These calculated values have been blurred a little, so none is exact

According to approximate hybrid DFT (HSE06), the H interstitial complexed with a Ga-on-As antisite defect in zinc blende GaAs (space group F-43m) has a (+1/0) charge transition level above the VBM of 0.4 eV.
According to approximate hybrid DFT (HSE06), Cl on O's site next to S on O's site in β-Ga2O3 (space group C2/m) has an E_b (> 0 is attractive) for E_F at the CBM of -0.02 eV.
According to approximate hybrid DFT (HSE06), the H interstitial complexed with a C substitutional on N in wurtzite GaN has an E_b (> 0 is attractive) for E_F at midgap of 1 eV.
According to approximate hybrid DFT (HSE06), a Zr substitutional on Y complexed with a Ge substitutional on Y in C-type Y2O3 has a (+2/0) charge transition level above the VBM of 3.32 eV.